Estimated by a model fitted to DFT

ML-r²SCAN+rVV10 predicts that tantalum tetratelluride (100) on top of zinc selenide (110) (remark: this method failed a lab check: work of separation) has a work of separation of 0.26 J/m².
ML-r²SCAN+rVV10 predicts that BaAg$_{2}$(011) on top of tungsten ditelluride (001) has a work of separation of 0.81 J/m².
ML-r²SCAN+rVV10 predicts that Ir(001) on RuO2(101) (rutile structure) (remark: this method has passed no lab check, and failed one on pairs that react) has a work of separation of 3.1 J/m².
ML-r²SCAN+rVV10 gives the thallium(0001)/Mo-terminated dimolybdenum boride (001) (CuAl2 type) interface (remark: this method has passed no lab check, and failed one on pairs that react) a work of separation of 2.08 J/m².
ML-r²SCAN+rVV10 predicts that Cmcm HfTe5(010) on Fm-3m Fe3Si(111) has a work of separation of 1.86 J/m².
ML-r²SCAN+rVV10 gives Fm-3m ScS(100) on P21/c Pt5Se4(001) a work of separation of 1.67 J/m².
ML-r²SCAN+rVV10 predicts that Pm-3m MgPd(100) on P63/mmc Ru(0001) has a work of separation of 3.45 J/m².
ML-r²SCAN+rVV10 predicts that Mo$_{3}$Ga(110) on top of ruthenium(0001) has a work of separation of 5.11 J/m².
ML-r²SCAN+rVV10 predicts that lithium orthotantalate (001) on top of barium calcium tungstate (110) has a work of separation of 1.94 J/m².
ML-r²SCAN+rVV10 gives P-62m Pd2Si(0001) on Fm-3m LaBi(100) a work of separation of 1.73 J/m².
ML-r²SCAN+rVV10 predicts that zirconium monosilicide (001) on top of platinum(100) has a work of separation of 5.15 J/m².
ML-r²SCAN+rVV10 predicts that the nickel monoaluminide (110)/molybdenum mononitride (10$\bar{1}$1) (δ-MoN type) interface (remark: this method has passed no lab check, and failed one on pairs that react) has a work of separation of 3.59 J/m².